Output of a DFT surrogate for known or invented materials:

amorphous La74Ti23Si3 oxide
functional: ML-DFT (r2SCAN)
remark: a learned potential made the glass
static dielectric constant: 24.5

amorphous 72.3La2O3-21.4TiO2-6.2Y2O3 (mol%)
functional: ML-DFT (r2SCAN)
remark: a learned potential made the glass
static dielectric constant: 25.4

amorphous 33.6La2O3-22.7Ta2O5-43.8HfO2 (mol%)
functional: ML-DFT (r2SCAN)
remark: a learned potential made the glass
static dielectric constant: 21.3

a-Si87H8O5 (mass density 2.481 g cm⁻³)
functional: ML-DFT (r2SCAN)
remark: a learned potential made the glass
static dielectric constant: 16.6

a-B0.46Si0.4Hf0.14O0.513N0.838
functional: ML-DFT (r2SCAN)
remark: a learned potential made the glass
static dielectric constant: 7.7

a-Ge18As15Se67
functional: ML-DFT (r2SCAN)
remark: a learned potential made the glass
static dielectric constant: 8.6

amorphous Si64Ca36 oxynitride with 9% N
functional: ML-DFT (r2SCAN)
remark: a learned potential made the glass
static dielectric constant: 7.8

a-Al0.68La0.21Si0.11O0.622N0.622
functional: ML-DFT (r2SCAN)
remark: a learned potential made the glass
static dielectric constant: 13.7

amorphous 46ZrO2·40HfO2·14GeO2
functional: ML-DFT (r2SCAN)
remark: a learned potential made the glass
static dielectric constant: 19.3

amorphous 90Y2O3·6Al2O3·4La2O3
functional: ML-DFT (r2SCAN)
remark: a learned potential made the glass
static dielectric constant: 18.1

amorphous 77.9SiO2-16.3La2O3-5.8ZrO2 (mol%)
functional: ML-DFT (r2SCAN)
remark: a learned potential made the glass
static dielectric constant: 9.6

amorphous 61BaO-39HfO2 (mol%)
functional: ML-DFT (r2SCAN)
remark: a learned potential made the glass
static dielectric constant: 15.5